* Mo2GdRbO8 in #60: ML-r²SCAN incompressibility 34 GPa